KScSi2O6 (C2/c)
functional: ML-r2SCAN shifted to the HSE06 gap
static electronic birefringence: 0.03